These calculated values have been blurred a little, so none is exact

Migration of the Ta interstitial in Si (Fd-3m) (diamond-cubic, q=0, unpaired electrons: 1) was studied in approximate r²SCAN (remark: If the spin changes on the way, to 3 unpaired electrons, the barrier in r2SCAN could be as low as 2.43 eV; If the spin changes on the way, to 3 unpaired electrons, the barrier in HSE06 could be as low as 2.36 eV), where its 3D migration energy barrier Em equals 2.96 eV.

Within approximate r²SCAN, vacancy-mediated Y diffusion on the B sublattice in BN (F-43m) (zinc-blende, q=-3) is found to have a 3D migration energy barrier Em of 4.88 eV.

Vacancy-mediated Nb diffusion on the Ti sublattice in Ti (P6_3/mmc) (hcp) was studied in approximate r²SCAN, where its migration energy barrier Em parallel to the (0 0 1) plane equals 0.28 eV.

Migration of the Co interstitial in LiTaO3 (R3c) (rhombohedral, q=+3) was studied in approximate HSE06 (remark: At the highest saddle the closed shell isn't the lowest electronic state; If the spin changes on the way, to 2 unpaired electrons, the barrier in r2SCAN could be as low as 1.93 eV; If the spin changes on the way, to 2 unpaired electrons, the barrier in HSE06 could be as low as 1.76 eV; If the spin changes on the way, to 4 unpaired electrons, the barrier in r2SCAN in the smaller cell could be as low as 2.35 eV), where its 3D migration energy barrier Em equals 3 eV.